Machine-learning estimates, not calculations

tetragonal TaO2(100)/hexagonal HfB2(0001) interface
functional: estimated r²SCAN+rVV10
W_sep: 3.3 J m⁻²